Surrogate-model predictions

Within ML-predicted r2SCAN+rVV10, the hexagonal MoP(10-11)/tetragonal TiSb2(101) interface is found to have a work of separation W_sep of 2.76 J/m². Within ML-predicted r2SCAN+rVV10, the body-centered cubic Na(100)/orthorhombic Ag2SeO4(001) interface (remark: this method failed a lab check: work of separation) is found to have a work of separation W_sep of 1.35 J/m². the hexagonal Sc5Si3(0001)/hexagonal Si3N4(0001) interface was studied in ML-predicted r2SCAN+rVV10 (remark: this method failed a lab check: work of separation), where its work of separation W_sep equals 4.06 J/m². Within ML-predicted r2SCAN+rVV10, the cubic CoSi2(110)/rhombohedral GeTe(11-20) interface (remark: this method failed a lab check: work of separation) is found to have a work of separation W_sep of 1.43 J/m². the MgCu2-type YNi2(100)/trigonal MgI2(0001) interface was studied in ML-predicted r2SCAN+rVV10 (remark: this method failed a lab check: work of separation), where its work of separation W_sep equals 0.33 J/m². the monoclinic Cu2SiSe3(010)/monoclinic Ga2Se3(010) interface was studied in ML-predicted r2SCAN+rVV10, where its work of separation W_sep equals 1.07 J/m². Within ML-predicted r2SCAN+rVV10, the C49 ZrSi2(001)/hexagonal MoC(10-10) interface is found to have a work of separation W_sep of 3.67 J/m². Within ML-predicted r2SCAN+rVV10, the tetragonal ScVO4(101)/cubic AlAs(110) interface is found to have a work of separation W_sep of 0.8 J/m². Within ML-predicted r2SCAN+rVV10, the orthorhombic ScSi(001)/orthorhombic BaBr2(001) interface (remark: this method failed a lab check: work of separation) is found to have a work of separation W_sep of 0.6 J/m². Within ML-predicted r2SCAN+rVV10, the cubic Fe(111)/TaN(10-10) [P-62m] interface is found to have a work of separation W_sep of 3.92 J/m². Within ML-predicted r2SCAN+rVV10, Li(110) on B-ended ScB2(0001) (aluminium diboride structure) (remark: this method has passed no lab check, and failed one on pairs that react) is found to have a work of separation W_sep of 4.22 J/m². the hexagonal Ta2AlC(0001)/cubic HfW2(111) interface was studied in ML-predicted r2SCAN+rVV10, where its work of separation W_sep equals 6.74 J/m². P213 ZrOS(100) on F-43m CdS(100) was studied in ML-predicted r2SCAN+rVV10, where its work of separation W_sep equals 2.06 J/m². a Ce(001) coating on PtCoO2(01−12) was studied in ML-predicted r2SCAN+rVV10 (remark: this method has passed no lab check, and failed one on pairs that react), where its work of separation W_sep equals 3.92 J/m². Within ML-predicted r2SCAN+rVV10, the monoclinic CoGe(100)/tetragonal Fe2B(001) interface is found to have a work of separation W_sep of 3.65 J/m². Within ML-predicted r2SCAN+rVV10, R3m GeTe(11-20) on Fdd2 Ag2O3(010) is found to have a work of separation W_sep of 3.06 J/m².